Estimated by a model fitted to DFT

Argon interstitial migration in zircon-type hafnium orthosilicate (space group I41/amd, no. 141) (net charge 0) was studied in surrogate r2SCAN, where its migration barrier equals 0.19 eV.

Helium interstitial migration in tetragonal zirconium oxide (space group P42/nmc, no. 137) (net charge 0) was studied in ML-estimated HSE06, where its migration barrier equals 1.03 eV.

Carbon interstitial migration in hexagonal lanthanum(III) oxide (space group P-3m1, no. 164) (net charge 0) was studied in estimated HSE06, where its migration barrier equals 1.64 eV.

Within ML-estimated r2SCAN, fluorine interstitial migration in fcc gold (space group Fm-3m, no. 225) is found to have a migration barrier of 0.41 eV.

Within surrogate HSE06, I migration by the vacancy mechanism in Ga2O3 (space group C2/m) (β-phase, on O's site, paired with a vacancy of O, charge +3) is found to have a migration barrier of 2.4 eV.

Within estimated HSE06, vanadium interstitial migration in wurtzite aluminium nitride (space group P63mc, no. 186) (singly positive) is found to have a migration barrier of 2.32 eV.

Within surrogate HSE06, rhenium interstitial migration in 4H-carborundum (space group P63mc, no. 186) (doubly positive) is found to have a migration barrier of 2.73 eV.

Within ML-predicted r2SCAN, N migration by the interstitial mechanism in GaP (space group F-43m) (zinc-blende, charge -1) is found to have a migration barrier of 1.45 eV.

Oxygen-vacancy-assisted migration of oxygen-site chlorine in zircon-type ZrSiO4 (space group I41/amd, no. 141) (singly positive) was studied in ML-predicted r2SCAN, where its migration barrier equals 4.07 eV.

Within ML-predicted r2SCAN, Be migration by the interstitial mechanism in BN (space group P63/mmc) (hexagonal, charge 0) is found to have a migration barrier of 0.29 eV.

W migration by the interstitial mechanism in Si (space group Fd-3m) (diamond-cubic, charge +2) was studied in ML-r2SCAN, where its migration barrier equals 1.63 eV.

Within ML-predicted HSE06, Ta migration by the vacancy mechanism in ZnSe (space group F-43m) (zinc-blende, on Zn's site, paired with a vacancy of Zn, charge +1) is found to have a migration barrier of 1.74 eV.

Aluminum-vacancy-assisted migration of aluminum-site niobium in zinc blende aluminium arsenide (space group F-43m, no. 216) (doubly negative) was studied in ML-predicted r2SCAN, where its migration barrier equals 2.01 eV.

Within ML-predicted r2SCAN, Co migration by the interstitial mechanism in TiO2 (space group I41/amd) (anatase, charge 0) is found to have a migration barrier of 0.66 eV.

Within ML-r2SCAN, copper-vacancy-assisted migration of copper-site iodine in fcc copper (space group Fm-3m, no. 225) is found to have a migration barrier of 0.82 eV.

Within ML-HSE06, niobium interstitial migration in rock salt magnesia (space group Fm-3m, no. 225) (doubly positive) is found to have a migration barrier of 1.46 eV.

Within ML-estimated r2SCAN, beryllium interstitial migration in zinc blende ZnS (space group F-43m, no. 216) (doubly positive) is found to have a migration barrier of 0.89 eV.

Within ML-estimated HSE06, indium interstitial migration in monoclinic hafnium dioxide (space group P21/c, no. 14) (singly positive) is found to have a migration barrier of 2.18 eV.

Within ML-estimated HSE06, oxygen-vacancy-assisted migration of oxygen-site sulfur in bixbyite scandium(III) oxide (space group Ia-3, no. 206) (net charge 0) is found to have a migration barrier of 3.18 eV.

Within ML-HSE06, oxygen-vacancy-assisted migration of oxygen-site tellurium in bixbyite yttrium(III) oxide (space group Ia-3, no. 206) (net charge 0) is found to have a migration barrier of 3.27 eV.

Within ML-estimated r2SCAN, tellurium-vacancy-assisted migration of tellurium-site sulfur in zinc blende ZnTe (space group F-43m, no. 216) (net charge 0) is found to have a migration barrier of 1.93 eV.

Within estimated r2SCAN, palladium interstitial migration in ordered zinc blende In0.5Ga0.5As (space group P-4m2, no. 115) (singly positive) is found to have a migration barrier of 0.28 eV.

Germanium interstitial migration in tetragonal stannous oxide (space group P4/nmm, no. 129) (net charge +4) was studied in ML-predicted r2SCAN, where its migration barrier equals 1.18 eV.

Platinum-vacancy-assisted migration of platinum-site zirconium in fcc platinum (space group Fm-3m, no. 225) was studied in surrogate r2SCAN, where its migration barrier equals 1.53 eV.